a film of scandium(III) sulfide (111) (Fddd) on BaCu₄S₃(021) (Cmcm) was studied in ML-r2SCAN+rVV10 (remark: this method failed a lab check), where its work of interfacial separation equals 0.85 J m-2. Within ML-r2SCAN+rVV10, amorphous Se₇₃Ge₁₆Zn₈Te₃ (remark: a learned potential made the glass) is found to have a formation energy per atom (E_form) of -0.15 eV per atom. vanadium aluminum carbide/6H-SiC(000-1) was studied in ML-r2SCAN with HSE06 band edges (remark: this method failed a lab check), where its electron barrier height equals 0.46 eV. The (1 0 3) surface plane of ThIrSb₃ [P-4n2, no. 118] was studied in ML-DFT-r2SCAN, where its γ_surf equals 0.90 J m-2.